VPd₆Al₅ [#65]
functional: ML-DFT (r2SCAN)
interband ε2 (5 eV): 6.86

Co₃AgSb₄O₈ [#166]
functional: ML-DFT (r2SCAN)
interband ε2 (5 eV): 4.05

SrCaNiSi [#160]
functional: ML-r2SCAN+rVV10
interband ε2 (5 eV): 3.31

NiAlSn [#216]
functional: ML-DFT (r2SCAN)
interband ε2 (5 eV): 8.42